The following values are all machine-learning estimates of the named functional's results, rather than calculations or measurements. Some random noise has been added.

The relaxed separation work obtained with estimated r2SCAN+rVV10 for TaN-ended tungsten carbide-type TaN(10-11) coated with W(110), with Mg at an areal density of 12.2 nm^-2 at the boundary (remark: this method has passed no lab check, and failed one on pairs that react) is about 3.0 J/m².
Our estimated r2SCAN estimate of the energy of segregation (dopant at the optimal interface site minus dopant in the semiconductor) for an extra Zn atom between lattice sites at the interface that Si(001) forms with Ti3Au (remark: an idealized interface) is -1.99 eV.
The binding energy (energy released when two neutral defects form a neutral pair) for Be on the Si sublattice in the first coordination shell of one Mn atom in place of a host Ge atom in SiGe, ordered as zinc blende (the real alloy is random), according to estimated HSE06, is about 0.53 eV.
Checked the estimated HSE06 defect-pair binding energy (all species neutral, positive for attraction) for the Ta_i defect in the first coordination shell of Sb on a host lattice site in germanium and got about 0.23 eV.
For an interface holding S at an areal density of 12.5 nm^-2 between Fe(110) and RuSi(110) (caesium chloride structure) (remark: this method has passed no lab check, and failed one on pairs that react), we find the estimated r2SCAN+rVV10 separation energy per unit area (after relaxation, impurity kept on the side that minimizes the energy) to be 0.99 J/m².
In this work, the defect-pair binding energy (all species neutral, positive for attraction) for a single F atom replacing O immediately neighbouring the Cl_O substitutional defect in MgO (Fm-3m) at the estimated HSE06 level is about 0.38 eV.
Using estimated HSE06, we find that the neutral-pair binding energy (positive when the pair is more stable than its separate neutral parts) for an extra Au atom between lattice sites in the first coordination shell of the Au_i defect in SiGe, ordered as zinc blende (the real alloy is random) is 1.58 eV.
The short answer is that the estimated r2SCAN best-site segregation energy (interface minus semiconductor interior) for substitutional N on the Ge site located at the Ge(001)/LaIr2 boundary (remark: an idealized interface) is about -2.3 eV.
The estimated HSE06 value of the neutral-interstitial binding energy for the H_i defect held at a vacant site bordered by four Al in substitutional positions in Ge (Fd-3m) is 1.9 eV.
Going by estimated HSE06, the pairwise binding energy for an extra C atom between lattice sites with one Br atom in place of a host F atom as its nearest neighbour in fluorite CaF2 (remark: all defects neutral) should be -0.1 eV.
The pair binding energy that estimated HSE06 assigns to one S atom in an interstitial position next to a single O interstitial in silicon (remark: all defects neutral) is 0.58 eV.
Note on interstitial B adjacent to a single Br atom replacing C in C: pair binding strength (energy by which the neutral pair lies below its separate neutral constituents) with estimated HSE06 is 3.10 eV.
Estimated r2SCAN+rVV10 puts the relaxed separation work for CrB-type TaB(111) coated with La(111), with 9.8 atoms/nm² of F at the boundary (remark: this method has passed no lab check, and failed one on pairs that react) at 2.12 J/m2.
We consider the Ag(111)/rutile-type IrO2(110) boundary decorated with Si impurities at 1.0e15 cm⁻² (remark: not checked against measurements), for which the estimated r2SCAN film-substrate work of separation (including relaxation, with the impurity remaining on the surface where it is more stable) is 1.0 J/m2.
Within estimated r2SCAN, the interface segregation energy (lowest-energy interface site minus semiconductor bulk site) for a single Al interstitial at the plane of contact between Sc3Si5 and SiGe(110) (remark: an idealized interface) comes to -2.31 eV.
For the interfacial segregation energy of a single Co interstitial at the interface of Ta (bcc) on SiGe(110) (remark: an idealized interface), estimated r2SCAN yields -2.1 eV.
For reference, the estimated r2SCAN dopant segregation energy (best interface site relative to the semiconductor interior, negative if the interface is preferred) for the amorphous CaO/Si(001) interface with an interstitial Zn atom (remark: an idealized interface; a learned potential made the glass) is about -3.10 eV.
Entry for substitutional Sr on the Hf site paired with a vacant O site at nearest-neighbour distance in HfSiO4 (I41/amd) (remark: all defects neutral): estimated HSE06 defect-defect binding energy = 6.9 eV.
